Estimates, from a fitted model

ML-estimated optical refractive index
SrCaMn2GeO7: 2.07
K4SrO3: 1.70
Cs6Mg3SiC6O20: 1.61
KSi3BiO8: 1.70
Na3Rb3Fe2F12: 1.42
BaGe2(BO4)2: 1.71
Y3Tm5O12 (#230): 1.90
P-1 LiS2: 2.33
La2Sm3Ga3NiO13: 2.07
KSn5BIr6S21: 3.18
KNaSeO4: 1.52